A machine-learned model estimated all of the following values to approximate the stated functional; they are not calculations or measurements. Some random noise has been added.

We report the ML-estimated r2SCAN interfacial dopant segregation energy for the Nb_i defect at the interface that Si(001) forms with ScGe (CrB type) (remark: an idealized interface) as -2.8 eV.
The predicted segregation energy (final minus initial energy as the dopant leaves the semiconductor interior for the best interface site) for a single Ru interstitial at the interface that Si(111) forms with Pt2Ge (Fe2P type) (remark: an idealized interface), using ML-estimated r2SCAN, is -1.7 eV.
Using ML-estimated HSE06, we find that the pairing energy (isolated neutral defects minus neutral pair, positive if bound) for the F-on-O substitution immediately neighbouring interstitial Au in Ga2O3 (C2/m) is 1.4 eV.
The interstitial-to-cluster binding energy for the Au interstitial held at a vacant site bordered by three N in substitutional positions in silicon (remark: all defects neutral), according to ML-estimated HSE06, is 3.4 eV.
At the ML-estimated r2SCAN level, the segregation energy per atom (most stable interface position minus a position inside the semiconductor) for the NbAl3/Si(001) heterointerface hosting an interstitial Cu atom (remark: an idealized interface) is -0.7 eV.
Estimated work of adhesion (energy per area to part the interface into relaxed surfaces, leaving the impurity where the energy is lower) for CuAu(101) on Ni2Si(210) (Co2Si structure) with 1.3e15 N atoms per square centimetre trapped beneath the film (remark: this method has passed no lab check, and failed one on pairs that react) (ML-estimated r2SCAN+rVV10): about 0.42 J/m².
ML-estimated r2SCAN predicts the dopant segregation energy (positive if the dopant prefers the semiconductor interior to every interface site) for an interstitial F atom sitting between the ZrB12 film and the Si(110) surface (remark: an idealized interface) to be -1.2 eV.
Result for the Ba(110)/β-NaFeO2-type MgSiN2(100) interface with 1.4e15 Cl atoms per square centimetre (remark: this method failed its lab check), ML-estimated r2SCAN+rVV10 level, relaxed work of adhesion: 0.4 J/m2.
For an interstitial Ta atom trapped by a vacancy decorated with four Al on adjacent substitutional sites in silicon, the interstitial binding energy (relative to the existing neutral cluster and a distant neutral interstitial, positive if bound) expected from ML-estimated HSE06 is about 1.9 eV.
If ML-estimated r2SCAN+rVV10 is used for Al(001) on C54-type TiSi2(111) with O at a dose of 1.3e15 cm^-2 between them (remark: this method has passed no lab check, and failed one on pairs that react), the resulting interfacial work of separation is 0.4 J/m².
Applied to Cu substituting for Ge directly beside the Sb-on-O substitution in GeO2 (P3121), ML-estimated HSE06 gives the neutral-state binding energy as about 4.3 eV.
At the ML-estimated r2SCAN level, the relaxed adhesion energy (work per area to split the interface, minimized over which surface keeps the impurity) for a film of K(110) on TaN-ended tungsten carbide-type TaN(10-11) with 8.9 atoms/nm² of B at the interface (remark: not checked against measurements) is about 1.05 J/m².
Note that the ML-estimated HSE06 binding energy for P on the S sublattice next to vanadium at an interstitial site in bulk 2H-MoS2 (remark: all defects neutral) is about 1.97 eV.
Property: separation energy per unit area (after relaxation, impurity kept on the side that minimizes the energy); system: TiO2-ended cubic perovskite-type SrTiO3(001) covered first with S at a dose of 1.4e15 cm^-2 and then with Pb(001) (remark: this method failed a lab check: a work of adhesion's change between two substrates); ML-estimated r2SCAN+rVV10 value: 0.4 J/m2.
Based on ML-estimated HSE06, the neutral-pair binding energy for an interstitial Ru atom as a nearest neighbour of an interstitial Zr atom in GeO2 (P42/mnm) is estimated at -0.81 eV.
Entry for substitutional Na on the Ge site and Pt occupying one Si site on neighbouring sites in SiGe: ML-estimated HSE06 pair binding energy (energy of the isolated neutral defects minus that of the neutral pair) = 1.71 eV.
We consider In on the Si sublattice at the junction of VN (rock salt) and Si(001) (remark: an idealized interface), for which the ML-estimated r2SCAN segregation energy (minimum dopant energy over interface sites minus its energy within the semiconductor) is -0.9 eV.
